MgP$_{2}$ in Cmce, no. 64, vacancy on the P sublattice, in the growth that favours it most by ML-r2SCAN+rVV10 with HSE06 band edges (remark: further charges may be stable) -> formation energy with Fermi level in mid gap 1.51 eV
Sr$_{2}$YGaTe$_{5}$ in Cmc2$_{1}$, no. 36, Co replacing Ga, in the growth that favours it most by ML-r2SCAN+rVV10 with HSE06 band edges (remark: further charges may be stable) -> formation energy with Fermi level in mid gap 0.55 eV